Machine-learning estimates, not calculations

{"formula": "aluminium nitride", "case": "migration of the As interstitial, 3+ charge state", "xc": "ML-predicted DFT (r2SCAN)", "migration barrier [eV]": 1.7}